Surrogate-model predictions

{"compound": "hafnon (hafnium silicate)", "system": "F–S defect pair (F_O–S_O)", "method": "ML-DFT-HSE06", "binding energy (positive if they attract) (F_O(-1) + S_O(-2) → F_O–S_O(-3)) [eV]": 0.17}
{"compound": "cubic boron nitride", "system": "F–Ni defect pair (F_N–Ni_i)", "method": "ML-predicted DFT-HSE06", "remark": "shallow levels aren't counted", "transition level above valence band (-1/-2) [eV]": 5.44}
{"compound": "cubic scandium oxide", "system": "vacancy–Cl defect pair (V_Sc–Cl_i)", "method": "ML-predicted DFT-HSE06", "binding energy (positive if they attract) (v_Sc(-3) + Cl_i(0) → v_Sc–Cl_i(-3)) [eV]": 1.34}
{"compound": "α-Al2O3", "space_group": "R-3c", "system": "Sn on Al's site next to Zn on Al's site", "method": "surrogate DFT-HSE06", "binding energy (positive if they attract) (Sn_Al(+1) + Zn_Al(0) → Sn_Al–Zn_Al(+1)) [eV]": 0.11}
{"compound": "hafnium oxide (HfO2)", "space_group": "Pca2_1", "system": "B–Zr defect pair (B_Hf–Zr_Hf)", "method": "surrogate DFT-HSE06", "remark": "shallow levels aren't counted", "transition level above valence band (+1/0) [eV]": 0.79}
{"compound": "baddeleyite (zirconia)", "system": "Ba–Si defect pair (Ba_Zr–Si_O)", "method": "ML-estimated DFT-HSE06", "remark": "shallow levels aren't counted", "transition level above valence band (-2/-3) [eV]": 4.1}
{"compound": "aluminum nitride (AlN)", "system": "Li–Be defect pair (Li_Al–Be_i)", "method": "ML-estimated DFT-HSE06", "binding energy (positive if they attract) (Li_Al(-2) + Be_i(+2) → Li_Al–Be_i(0)) [eV]": 3.87}
{"compound": "cubic diamond (carbon)", "system": "Al–Zn defect pair (Al_C–Zn_C)", "method": "ML-DFT-HSE06", "binding energy (positive if they attract) (Al_C(+1) + Zn_C(+1) → Al_C–Zn_C(+2)) [eV]": 3.97}
{"compound": "HfZrO4", "space_group": "Pc", "system": "C on O's site next to Zn on Hf's site, an ordered alloy", "method": "ML-estimated DFT-HSE06", "binding energy (positive if they attract) (Fermi level at mid-gap) [eV]": 3.5}
{"compound": "IGZO (InGaZnO4)", "space_group": "P2/m", "system": "P–Co defect pair (P_Ga–Co_i), ordered mixed crystal", "method": "ML-predicted DFT-HSE06", "binding energy (positive if they attract) (Fermi level at the conduction band's bottom) [eV]": 0.55}
{"compound": "rhombohedral lithium tantalate", "system": "diffusion of interstitial Pt, charge state +2", "method": "surrogate DFT-r2SCAN", "migration barrier [eV]": 2.22}
{"compound": "YF3", "space_group": "Pnma", "system": "Co migration by the interstitial mechanism, orthorhombic, charge +2", "method": "ML-DFT-r2SCAN", "migration barrier [eV]": 1.62}